Estimates for ideal, clean interfaces

formula  functional  remark  work of separation [J/m²]
tetragonal AlGaAs₂ (001) [zincblende (100)] deposited on cubic BN (100)  ML-predicted r2SCAN+rVV10  -  1.34
face-centered cubic Au (111) deposited on monoclinic Pd₇Se₂ (100)  ML-predicted r2SCAN+rVV10  -  2.33
rhombohedral NiS (11-20) deposited on cubic LaMg (110)  ML-predicted r2SCAN+rVV10  -  3.25
Pt(001) on MoN-ended MoN(11−20) (δ-MoN structure)  ML-predicted r2SCAN+rVV10  this method has passed no lab check, and failed one on pairs that react  4.18
R-3m Bi(01-15) on Fd-3m Si(111)  ML-predicted r2SCAN+rVV10  this method failed a lab check: work of separation  1.58
P4/mmm FeNi(001) on Fm-3m Ni(111)  ML-predicted r2SCAN+rVV10  -  4.82
Ba (110) on a B-terminated aluminium diboride-structured ScB₂ (0001) substrate  ML-predicted r2SCAN+rVV10  this method has passed no lab check, and failed one on pairs that react  3.11
P63/mmc Mo2GaC(10-12) on R3m NiS(11-20)  ML-predicted r2SCAN+rVV10  -  2.08
Os (0001) on a fluorite-structured CdF₂ (110) substrate  ML-predicted r2SCAN+rVV10  this method failed a lab check: a work of adhesion's change between two substrates  1.28
Pnnm CrB4(001) on P63/mmc Zr(0001)  ML-predicted r2SCAN+rVV10  -  4.24
tetragonal NbAs (001) deposited on tetragonal Nb₃Si (100)  ML-predicted r2SCAN+rVV10  -  4.36
orthorhombic Sr₂SnS₄ (010) deposited on orthorhombic perovskite BaTiO₃ (010)  ML-predicted r2SCAN+rVV10  -  1.07